Estimates, from a fitted model

# ML-estimated band gap [eV]; ML-estimated formation enthalpy per atom [eV/atom]; ML-estimated shear modulus [gigapascals]
Ba₀.₆₃Sr₀.₃₇SnF₄ 4.63 -3.24 20.0
Fe5Bi3O12 1.96 -1.53 43.2
Li₂Te₀.₀₂S₀.₉₈ 4.10 -1.53 32.0
Li₂KInF₅.₁Cl₀.₉ 6.17 -2.84 18.1
SrHg₀.₉₇Pb₀.₀₃O₂ 3.31 -1.88 19.1
Ag₂GeMnSe₄ 1.53 -0.39 14.7
Be₂B₀.₇₅Fe₀.₂₅HO₄ 3.76 -2.48 53
LaH₀.₉₂P₀.₀₈I₁.₉₂ 3.41 -1.56 13.8
Dy₂S₅Zr 1.58 -2.13 46.6
Se₈Sr₂V₂Zn 1.15 -1.16 16.5
Sn₀.₉₄Pt₀.₀₆O 1.45 -1.45 27.0
Ge₂LaLuO₈ 5.09 -2.83 52
KO₁₂Ta₃W₂ 2.08 -2.69 76
Ba₃P₄Pr₂Se₁₆ 2.24 -1.18 14.8
Cl₁₉Cs₇Cu₆ 2.31 -1.49 7.6
In₀.₆Al₀.₄Ag₁.₇₅Sb₅.₇₅Se₁₁ 1.01 -0.30 13.2
Te2MoS12Pt3W 1.20 -0.40 17.2
NaIn₀.₈₉Fe₀.₁₁O₂ 2.96 -1.88 56
In₀.₈Ni₀.₂TaO₄ 4.18 -2.60 78
SbSeSn 0.65 -0.27 19.4
Zn0.85Hg0.15Te 1.52 -0.52 21.8
CdGeLi₂Se₄ 2.20 -0.86 15.0
N₂Na₂Zr 2.32 -1.01 64
Ag₈Ba₄SnTe₁₀ 0.95 -0.82 14.2